Machine-learning estimates, not calculations

Calculations on the Hᵢ-Ga_Al associate in rhombohedral perovskite AlLaO₃ with estimated HSE06 yield a binding energy (positive if they attract) (between neutral defects) of 0.14 eV.
With estimated HSE06, we obtain for the N_O-Mg_Si associate in sinoite (Si₂N₂O) a binding energy (positive if they attract) (Mg_Si(+1) + N_O(0) → Mg_Si–N_O(+1)) of 2.3 eV.
With surrogate HSE06, we obtain for the W_Zn-B_In associate in monoclinic ZnGaInO₄ (P2/m) (ordered alloy) a binding energy (positive if they attract) (B_In(0) + W_Zn(+4) → B_In–W_Zn(+4)) of 0.55 eV.
Calculations on the Fᵢ-Mg_Ga associate in cubic GaAs with surrogate HSE06 yield a binding energy (positive if they attract) (Fermi level at mid-gap) of 0.01 eV.